A machine-learned model estimated all of the following values to approximate the stated functional; they are not calculations or measurements. Some random noise has been added.

The binding energy E_b (isolated defects minus complex) for neutral defects that estimated HSE06 assigns to substitutional F on the Se site neighboring Ta at an interstitial site in cubic zinc monoselenide is about 1.5 eV.
The estimated HSE06 result for the total neutral-cluster binding energy of a cluster of two Si and one S substituted next to a vacancy in diamond-cubic Ge (No. 227) is 2.2 eV.
Going by estimated HSE06, the pair binding energy (neutral defects, positive if bound) for substitutional Ca on the Si site complexed with a S interstitial (Ca_{Si}–S_{i}) in 3C-SiC (F-43m) should be 1.9 eV.
For the nitrogen-zinc pair (N_Si–Zn_i) in zinc blende SiGe (ordered alloy), the binding energy of the complex (neutral pair from neutral constituents, positive = bound) expected from estimated HSE06 is 2.6 eV.
What does estimated r2SCAN give for the relaxed separation energy per unit area of LaOBr(001) coated with Ni(111), with Cr at 1/4 monolayer coverage at the boundary (remark: not checked against measurements)? 0.0 J/m^2.
The value we adopt for the estimated r²SCAN+rVV10 relaxed work of adhesion of the Ta(110)/AlF<sub>3</sub>(11-20) boundary decorated with 4.3 atoms of Mn per square nanometre (remark: this method failed a lab check: a work of adhesion's change between two substrates) is 0.84 J/m^2.
With estimated r2SCAN, the relaxed work of separation (cost per unit area of detaching the film, with the impurity on the more favourable face) for an interface holding O impurities at 4.5e14 cm⁻² between Sn(100) and Sc-terminated ScB<sub>2</sub>(0001) (remark: not checked against measurements) is 0.9 J/m^2.
Using estimated r2SCAN, we find that the film-substrate work of separation (including relaxation, with the impurity remaining on the surface where it is more stable) for TiN(001) bonded to ThO<sub>2</sub>(111) with N impurities at 9.5e14 cm⁻² in between (remark: not checked against measurements) is 0.42 J/m^2.
Here the work of separation for an overlayer of Al<sub>3</sub>Sc(111) on YOF(0001) with 3.5 atoms of Ti per square nanometre at the buried interface (remark: not checked against measurements) is given by estimated r2SCAN as 0.9 J/m^2.
In this work, the interfacial work of separation (both surfaces relaxed, impurity retained by the one that binds it more strongly) for Bi(0001) bonded to Mo<sub>2</sub>N(100) with N at 0.57 monolayer coverage in between (remark: this method has passed no lab check, and failed one on pairs that react) at the estimated r²SCAN+rVV10 level is 0.46 J/m^2.
In this work, the Eb for neutral pair from neutral constituents (> 0 is attractive) for interstitial Ni next to interstitial Pd in CuAu-I ordered InGaAs2 (P-4m2, an ordered alloy) at the estimated HSE06 level is 0.9 eV.
In the case of Ru on Cd's site next to Sb on Te's site in zinc-blende CdTe (F-43m), the binding energy (positive if they attract) (between neutral defects) from estimated HSE06 is 1.5 eV.
